Machine-learning estimates, not calculations

ML-estimated HSE06 gives an extra Ca atom between lattice sites immediately neighbouring one Hf atom in place of a host Ca atom in CaF2 (Fm-3m) (remark: shallow levels aren't counted) a transition level above valence band (+4/+3) of 6.57 eV.
ML-predicted HSE06 predicts that Zr substituting for Si immediately neighbouring C occupying one N site in beta-Si3N4 (remark: shallow levels aren't counted) has a transition level above valence band (0/-1) of 1.87 eV.
estimated HSE06 gives interstitial F next to interstitial Li in wurtzite GaN (remark: shallow levels aren't counted) a thermodynamic charge transition level (+2/0) from the valence band of 0.28 eV.
ML-predicted HSE06 gives a complex of a single Ba atom replacing Ge and the S_O substitutional defect at nearest-neighbour separation in quartz-type GeO2 (remark: shallow levels aren't counted) a (0/-1) level measured from the valence band maximum of 3.3 eV.
surrogate HSE06 gives substitutional copper on the hafnium sublattice paired with scandium in place of one hafnium atom in monoclinic HfO2 (remark: shallow levels aren't counted) a thermodynamic 0/-1 level above the valence band of 0.85 eV.
estimated HSE06 gives C on O's site next to P on Zr's site in Hf0.5Zr0.5O2 in hafnia's polar orthorhombic form, with Hf and Zr in alternate (001) planes (remark: shallow levels aren't counted) a -1/-3 thermodynamic level (from VBM) of 4.96 eV.
surrogate HSE06 predicts that substitutional W on the Mo site paired with one Re atom in place of a host Mo atom at nearest-neighbour distance in 2H-MoS2 (P63/mmc) (remark: shallow levels aren't counted) has a transition level for +1/0 relative to the VBM of 0.98 eV.
ML-HSE06 gives the N_O-Be_i pair in bixbyite In2O3 (remark: shallow levels aren't counted) a E(+4/+3) − E_VBM of 0.75 eV.
ML-HSE06 gives Re on the Al sublattice with Ca on the Al sublattice as its nearest neighbour in alpha-Al2O3 (R-3c) (remark: shallow levels aren't counted) a transition level above valence band (-1/-2) of 6.94 eV.
ML-estimated HSE06 gives a complex of Na at an interstitial site and one S atom in place of a host C atom at nearest-neighbour separation in diamond (remark: shallow levels aren't counted) a +2/+1 level, VBM-referenced of 2.12 eV.
estimated HSE06 predicts that the 1NN complex of one Se atom in place of a host O atom with As on the Si sublattice in α-quartz SiO2 (P3221) (remark: shallow levels aren't counted) has a thermodynamic +1/-1 level above the valence band of 4.32 eV.
surrogate HSE06 gives the Be_Ga-F_i complex in zinc-blende GaAs (remark: shallow levels aren't counted) a 0/-2 level relative to the VBM of 0.72 eV.
ML-HSE06 gives the first-neighbour pair formed by the N_O substitutional defect and Be at a site normally held by Y in cubic Y2O3 (Ia-3) (remark: shallow levels aren't counted) a ε(-1/-2) above the valence band maximum of 3.07 eV.
estimated HSE06 predicts that Lu in place of one La atom paired with P at an O site in rhombohedral LaAlO3 (R-3c) (remark: shallow levels aren't counted) has a ε(+7/+5) above the valence band maximum of 0.81 eV.
ML-predicted HSE06 gives Zr on the Hf sublattice in the first coordination shell of the Si vacancy in HfSiO4 (I41/amd) (remark: shallow levels aren't counted) a (+2/+1) level measured from the valence band maximum of 0.09 eV.
estimated HSE06 gives the 1NN complex of Si occupying one O site with one N atom in an interstitial position in monoclinic ZrO2 (remark: shallow levels aren't counted) a thermodynamic -1/-3 level above the valence band of 4.1 eV.